To the reader: each result here is what a machine-learned model estimates the named functional would give, not a calculation or measurement. Some random noise has been added.

Entry for the In(101)/β-gallia-type Al2O3(100) stack with an amount of Mg equivalent to 0.71 ML between the layers (remark: not checked against measurements): ML-estimated r2SCAN relaxed work of separation (impurity left on the energetically preferred surface) = 0.1 J/m2.
For reference, the ML-estimated r2SCAN+rVV10 relaxed adhesion energy (work per area to split the interface, minimized over which surface keeps the impurity) for molybdenum disilicide-type MoSi2(001) coated with Al(001), with 10.9 H atoms per square nanometre at the boundary (remark: this method has passed no lab check, and failed one on pairs that react) is 1.1 J/m².
Note that the ML-estimated r2SCAN work of adhesion (energy per area to part the interface into relaxed surfaces, leaving the impurity where the energy is lower) for Bi(0001)/Ti2N(111) (anti-rutile structure) with Al impurities at 9.3e14 cm⁻² between film and substrate (remark: not checked against measurements) is 0.9 J/m2.
According to ML-estimated r2SCAN, the relaxed separation work for molybdenum disilicide-type MoSi2(001) coated with Al(001), with Zr at 0.75 monolayer coverage at the boundary (remark: not checked against measurements) equals 3.3 J/m².
In the case of W(110) on ζ-Fe2N-type V2C(111) with 11.2 atoms/nm² of S trapped beneath the film (remark: this method has passed no lab check, and failed one on pairs that react), the separation energy per unit area (after relaxation, impurity kept on the side that minimizes the energy) from ML-estimated r2SCAN+rVV10 is 2.3 J/m².
For Cu(111) on RuO2(110) (rutile structure) with 1.3e15 B atoms per square centimetre between them (remark: this method has passed no lab check, and failed one on pairs that react), the work of separation expected from ML-estimated r2SCAN+rVV10 is 2.3 J/m2.
Question: For the Sn(100)/RuSi(110) (caesium chloride structure) interface with 7.0 atoms of Cr per square nanometre (remark: not checked against measurements), what is the relaxed work of separation (cost per unit area of detaching the film, with the impurity on the more favourable face) in ML-estimated r2SCAN? Answer: about 2.1 J/m².
